Estimates from a network trained on simulations for possibly hypothetical materials

formula  space group  case  functional  remark  result
Sn<sub>3</sub>SrTe<sub>4</sub>  #6  (11-1) facet  ML-r2SCAN meta-GGA  -  γ<sub>surf</sub> 0.3 J/m2
Al<sub>2</sub>K<sub>3</sub>As<sub>3</sub>  #11  Ge<sub>As</sub> center  ML-HSE06 hybrid DFT  further charges may be stable  (1-/0) level relative to the valence band maximum 0.6 eV
Aem2 Ta3S2(010) on Fm-3m Cs2ZrCl6(111)  -  -  ML-r2SCAN+rVV10  this method failed a lab check  ideal work of separation (W<sub>sep</sub>) 0.2 J/m2
MgAs<sub>4</sub>  #92  O<sub>As</sub> center  ML-r2SCAN with HSE06 band edges  further charges may be stable  (0/1+) level relative to the valence band maximum 0.3 eV
amorphous Ga<sub>54</sub>S<sub>18</sub>Te<sub>18</sub>Si<sub>10</sub>  -  -  an ML model of a learned potential  -  mass density 4.4 g cm⁻³
In<sub>6</sub>Ge<sub>2</sub>O  #15  -  ML-r2SCAN meta-GGA  -  intraband plasma frequency 3.7 eV
β-Al<sub>0.5</sub>In<sub>0.25</sub>Ga<sub>1.25</sub>O<sub>3</sub>/β-Ga<sub>1.5</sub>Al<sub>0.5</sub>O<sub>3</sub> heterojunction (substrate: β-Al<sub>0.5</sub>In<sub>0.5</sub>GaO<sub>3</sub>(010))  -  -  an ML model of a dielectric-dependent hybrid + spin-orbit coupling  this method failed a lab check  valence band discontinuity ΔE<sub>v</sub> (positive if higher in the first layer) 0.0 eV
amorphous Sb46Al43Sr11 oxynitride with 12% N  -  -  an ML model of a learned potential  -  mass density 4.2 g cm⁻³
fcc gold(110)/cubic Li<sub>2</sub>AgSb(110)  -  -  ML-r2SCAN+rVV10 with HSE06 band edges  this method failed a lab check  electron Schottky barrier 1.0 eV
NbRh on top of Ga<sub>2</sub>AsP(110)  -  -  ML-r2SCAN meta-GGA  -  interfacial energy γ 0.5 J/m2
GdNa<sub>3</sub>Se<sub>6</sub>Br<sub>12</sub>  #14  -  ML-r2SCAN+rVV10  -  bulk elastic modulus 15 GPa
amorphous TiO<sub>2</sub>-Ta<sub>2</sub>O<sub>5</sub>-ZrO<sub>2</sub> (molar ratio 67.1:24.2:8.7)  -  -  ML-r2SCAN+rVV10  a learned potential made the glass  E 107 GPa
MgCaSrP<sub>2</sub>  #36  (021) facet, from the bulk band edges  ML-HSE06 hybrid DFT  -  E<sub>vac</sub> − E<sub>VBM</sub> 3.3 eV
amorphous TiO<sub>2</sub>-ZrO<sub>2</sub>-Ta<sub>2</sub>O<sub>5</sub> (molar ratio 59.9:27.1:13)  -  -  ML-r2SCAN with HSE06's shift  a learned potential made the glass; this method failed a lab check  predicted optical gap E<sub>opt</sub> from Tauc extrapolation 4.2 eV
Hf<sub>2</sub>ScSr<sub>3</sub>O<sub>9</sub>  #164  (01-11) facet  ML-RPBE  -  H adsorption energy (RPBE) -2.0 eV
Li2Ca2TiCd2F14  P-1  -  ML-r2SCAN meta-GGA  -  bulk elastic modulus 61 GPa
LiSbF<sub>6</sub>  #148  Sn<sub>Sb</sub> center, at the allowed chemical potentials that minimize its formation energy  ML-r2SCAN with HSE06 band edges  further charges may be stable  formation energy for E<sub>F</sub> in the middle of the band gap 0.4 eV
Ni3Sn4 on Ge(001)  -  -  ML-r2SCAN with HSE06 band edges  this method failed a lab check  electron Schottky barrier 0.6 eV
YGa<sub>7</sub>As<sub>8</sub>  #216  Pd<sub>Y</sub> center, at the allowed chemical potentials that minimize its formation energy  ML-r2SCAN+rVV10 with HSE06 band edges  further charges may be stable  formation energy for E<sub>F</sub> in the middle of the band gap 1.1 eV
Na<sub>2</sub>SiB<sub>4</sub>O<sub>9</sub>  #5  (100) facet  ML-r2SCAN meta-GGA  -  E<sub>vac</sub> − E<sub>VBM</sub> 6.2 eV
Au<sub>6</sub>Ir<sub>9</sub>Cr<sub>2</sub>Er<sub>3</sub>  #173  -  ML-r2SCAN meta-GGA  without LO-TO splitting  highest-frequency Γ mode without LO–TO splitting 270 cm-1
Cd<sub>3</sub>Zn<sub>3</sub>Al<sub>4</sub>Se<sub>6</sub>S<sub>6</sub>  #31  Se<sub>Zn</sub> center  ML-r2SCAN+rVV10 with HSE06 band edges  further charges may be stable  (0/1+) level relative to the valence band maximum 0.7 eV
Y2Mn2O7  Fd-3m  -  ML-r2SCAN+U+rVV10  -  predicted E<sub>g</sub> 1.7 eV
AlHfTaN4  P4122  -  ML-r2SCAN meta-GGA  -  predicted E<sub>g</sub> 0.8 eV